Crystal; Space group; System; Method; Remark; Result
4H-SiC (000-1)–NiAl interface; -; -; ML-r²SCAN with HSE06 band edges; this method failed a lab check; φ_Bn 1.49 eV
Ca3Ga14PbS25; No. 4; (10-2) slab; ML-r2SCAN; -; surface formation energy 0.47 J/m2
Sr7LaBi6Br2; No. 225; -; ML-r²SCAN+rVV10; -; E_f -1.30 eV atom⁻¹
film of monoclinic TiS3 (001) on tetragonal Sr3Ti2O7 (001); -; -; ML-r²SCAN+rVV10; this method failed a lab check; work of separation per unit area 0.43 J/m2
crystalline TaWN2 on a HfO2 substrate; -; -; ML-r2SCAN; a learned potential made the glass; W_sep (unrelaxed) 1.36 J/m2
Tl (0001)–CaSnO3 (001) (orthorhombic perovskite structure) interface; -; -; ML-r²SCAN+rVV10; this method failed a lab check; interface separation energy 0.77 J/m2
SrCuCrS3; P21/m; -; ML-HSEsol; -; low-frequency dielectric constant 13.2
amorphous Si47Al25Sc14Ta14 oxide; -; -; an ML model of a learned potential; -; density (d) 3.31 g cm⁻³
CrRu3Ag2; No. 46; -; ML-r2SCAN; -; E_f 0.21 eV atom⁻¹
V2TeO8; No. 8; paired V-on-Te and Te-on-V antisites, charge: 0; ML-r2SCAN; -; formation energy of a close antisite pair 0.35 eV
tetragonal Pr2O2Te (101) covered by trigonal HfS2 (0001); -; -; ML-r²SCAN+rVV10 with HSE06 band edges; 4f levels left out; VBO (HfS2 − Pr2O2Te) -1.56 eV
Nb3RuIr12; No. 123; -; ML-r2SCAN; -; E_f -0.50 eV atom⁻¹
Au2MoO4; P42/mcm; Mo vacancy; ML-r²SCAN with HSE06 band edges; further charges may be stable; acceptor ionization energy (0/-1) 0.37 eV
SiAmCoO4; No. 107; -; ML-r2SCAN; -; estimated bandgap energy 0.00 eV
amorphous silicon titanium oxynitride (Ti/(Si+Ti) = 0.28, N/(N+O) = 0.05); -; -; ML-r²SCAN+rVV10; a learned potential made the glass; Young modulus 71 GPa
Ca8Fe3N8; No. 12; -; ML-r2SCAN; without LO-TO splitting; highest optical phonon frequency at Γ 762 cm^-1
MgCa2As2; No. 164; Mg on the Ca site (Mg(Ca)), in the growth that favours it most; ML-r²SCAN+rVV10 with HSE06 band edges; further charges may be stable; formation energy with the Fermi level at midgap 0.36 eV
Zr2AuSb8; No. 123; -; ML-r2SCAN; -; Drude plasma frequency 4.11 eV
cubic Pt (100) contact to orthorhombic SnWO4 (010); -; -; ML-r²SCAN+rVV10 with HSE06 band edges; this method failed a lab check; φ_Bn 0.57 eV
amorphous Al0.65Zr0.19B0.16O1.595; -; -; ML-r²SCAN+rVV10; a learned potential made the glass; energy of formation -3.20 eV atom⁻¹
Fe2PtO5; No. 15; -; ML-r²SCAN+U; -; E_f -1.31 eV atom⁻¹
O-terminated diamond (110)–CoZn13 interface; -; -; ML-r²SCAN with HSE06 band edges; this method failed a lab check; φ_Bn 3.74 eV
c-BN (001)–Ni2B interface; -; -; ML-r2SCAN; -; specific interface energy γ_i 4.18 J/m2
NaLiPaCl6; P-31c; -; ML-HSE06; -; estimated bandgap energy 3.44 eV